Estimates for ideal, clean interfaces

{"formula": "Zr₅Te₄ (110) deposited on HoS (100)", "xc": "estimated r²SCAN+rVV10", "ideal work of separation (W_sep) [J/m2]": 1.04}
{"formula": "SnO₂ (100) deposited on hexagonal Si₃N₄ (112̄0)", "xc": "estimated r²SCAN+rVV10", "ideal work of separation (W_sep) [J/m2]": 2.15}
{"formula": "ZrSiO₄ (100) deposited on RbLuS₂ (0001)", "xc": "estimated r²SCAN+rVV10", "ideal work of separation (W_sep) [J/m2]": 0.31}
{"formula": "FeP₂ (010) deposited on BeSiN₂ (010)", "xc": "estimated r²SCAN+rVV10", "ideal work of separation (W_sep) [J/m2]": 2.37}
{"formula": "tetragonal MoO₂ (100) deposited on YCu₅ (101̄0)", "xc": "estimated r²SCAN+rVV10", "ideal work of separation (W_sep) [J/m2]": 2.46}
{"formula": "MgTi₂O₅ (110) deposited on AlGaN₂ (100) [wurtzite (11-20)]", "xc": "estimated r²SCAN+rVV10", "ideal work of separation (W_sep) [J/m2]": 2.2}
{"formula": "P63/mmc Mg(10-10) on Fm-3m LaH2(111)", "xc": "estimated r²SCAN+rVV10", "ideal work of separation (W_sep) [J/m2]": 1.09}
{"formula": "YNi₂ (111) deposited on TiSi₂ (010) (Fddd)", "xc": "estimated r²SCAN+rVV10", "ideal work of separation (W_sep) [J/m2]": 3.67}
{"formula": "MnSb (101̄0) deposited on PtS (101)", "xc": "estimated r²SCAN+rVV10", "remark": "this method failed a lab check: work of separation", "ideal work of separation (W_sep) [J/m2]": 1.33}
{"formula": "Zn (0001)/Mg-terminated aluminium diboride-type MgB₂ (0001) interface", "xc": "estimated r²SCAN+rVV10", "remark": "this method has passed no lab check, and failed one on pairs that react", "separation work [J/m2]": 1.78}
{"formula": "F-43m VFeSb(110) on P4mm BaTiO3(110)", "xc": "estimated r²SCAN+rVV10", "ideal work of separation (W_sep) [J/m2]": 2.01}
{"formula": "Ta₃B₂ (111) deposited on Nb₂Se (001)", "xc": "estimated r²SCAN+rVV10", "ideal work of separation (W_sep) [J/m2]": 2.88}
{"formula": "HfC (100) deposited on ThTe (111)", "xc": "estimated r²SCAN+rVV10", "ideal work of separation (W_sep) [J/m2]": 1.79}
{"formula": "PbClF (001) deposited on BiOF (001)", "xc": "estimated r²SCAN+rVV10", "ideal work of separation (W_sep) [J/m2]": 0.34}
{"formula": "NbRh₃ (111) deposited on PtF₄ (100)", "xc": "estimated r²SCAN+rVV10", "remark": "this method failed a lab check: work of separation", "ideal work of separation (W_sep) [J/m2]": 2.49}
{"formula": "Sr₂NBr (0001) deposited on Sr₂TiO₄ (001)", "xc": "estimated r²SCAN+rVV10", "ideal work of separation (W_sep) [J/m2]": 0.29}